| compound | method | remark | work of separation (WoS) [J/m^2] |
|---|---|---|---|
| Ta (110)/CeO2 (110) (fluorite structure) interface | ML-r²SCAN+rVV10 | this method failed a lab check | 2.85 |